Compound & Symmetry & System & Method & Remark & Result \\
\hline
VB$_{2}$(10-11) on top of CuAlTe$_{2}$(110) & - & - & ML-r2SCAN+rVV10 with HSE06 band edges & this method failed a lab check & Schottky barrier height for electrons 1.24 eV \\
Cr$_{2}$Co$_{4}$O$_{9}$ & P-3c1, trigonal & T = 300 K & ML-r2SCAN+U & - & lattice thermal conductivity without isotope scattering 35 W/(m K) \\